A machine-learned model estimated all of the following values to approximate the stated functional; they are not calculations or measurements. Some random noise has been added.

According to ML-r2SCAN, the segregation energy per atom (most stable interface position minus a position inside the semiconductor) for interstitial H at the TiIr/Si(110) interface (remark: an idealized interface) equals -1.2 eV.
In ML-HSE06, the binding energy (drop in energy from two distant neutral defects to one neutral pair) associated with a single Mn atom replacing Al with one B atom in an interstitial position as its nearest neighbour in Al2O3 (R-3c) is 4.0 eV.
For Zn substituting for Si at the interface between Hf4CuSi4 (relaxed from COD 7213544) and SiGe(110) (remark: an idealized interface), we find the ML-r2SCAN dopant segregation energy (positive if the dopant prefers the semiconductor interior to every interface site) to be -0.98 eV.
Within ML-r2SCAN+rVV10, the impurity-modified work of separation for CuZn(110) in contact with A-type sesquioxide-type La2O3(0001) across an interface containing 4.3 atoms/nm² of B (remark: this method failed a lab check: a work of adhesion's change between two substrates) comes to 1.2 J/m2.
Applied to a defect pair in WSe2 (P63/mmc) with the C-on-W substitution next to a single Hf interstitial, ML-HSE06 gives the neutral-state binding energy as 5.64 eV.
The table lists the ML-HSE06 complex binding energy (sum of the two neutral formation energies minus that of the neutral pair) for W at an interstitial site as a nearest neighbour of As on a host lattice site in Ge (Fd-3m) as 0.47 eV.
Method: ML-r2SCAN; property: relaxed work of adhesion; structure: LiNbO3(11-20) (lithium niobate structure) coated with Cu(111), with 2.4e14 C atoms per square centimetre at the boundary (remark: not checked against measurements); value: 0.93 J/m².
For a defect pair in monolayer WS2 with an extra Au atom on the monolayer next to F occupying one S site, we find the ML-HSE06 pair binding strength (energy by which the neutral pair lies below its separate neutral constituents) to be 1.7 eV.
For a system consisting of the 1NN complex of the V_P defect with the W-on-Ga substitution in zinc-blende GaP, the ML-HSE06 binding energy (drop in energy from two distant neutral defects to one neutral pair) is 0.4 eV.
When a complex of Bi substituting for O and Li on the Mg sublattice at nearest-neighbour separation in rock-salt MgO (remark: all defects neutral) is treated with ML-HSE06, the binding energy is about 1.2 eV.
